Q: What does ML-r²SCAN+rVV10 give for melt-quenched amorphous As₃₇Ge₃₄Se₂₉ (remark: a learned potential made the glass)?
A: The density is 4.79 g/cm³.

Task: estimate the ML-r²SCAN+rVV10 result for amorphous Si42Al28B18Zn12 oxide (remark: a learned potential made the glass).
Answer: density 2.63 g/cm³

Q: What does ML-r²SCAN+rVV10 give for melt-quenched amorphous Ge₄₀S₃₃Si₂₇ (remark: a learned potential made the glass)?
A: The density is 3.38 g/cm³.

Task: estimate the ML-r²SCAN+rVV10 result for melt-quenched amorphous Al₂O₃-ZrO₂-Ta₂O₅ (molar ratio 37.1:57.1:5.7) (remark: a learned potential made the glass).
Answer: density 4.77 g/cm³

Task: estimate the ML-r²SCAN+rVV10 result for melt-quenched amorphous Al₀.₉₃Si₀.₀₇O₀.₆₁N₀.₆₁ (remark: a learned potential made the glass).
Answer: density 3.09 g/cm³

Task: estimate the ML-r²SCAN+rVV10 result for amorphous In50Ga24Mo18Zn8 oxide (remark: a learned potential made the glass).
Answer: density 6.26 g/cm³

Q: What does ML-r²SCAN+rVV10 give for melt-quenched amorphous Si₀.₉₄La₀.₀₆O₁.₆₉N₀.₁₉ (remark: a learned potential made the glass)?
A: The density is 2.60 g/cm³.

Task: estimate the ML-r²SCAN result for a-W₄₁Nb₃₄Si₂₅ (remark: a learned potential made the glass).
Answer: density 11.72 g/cm³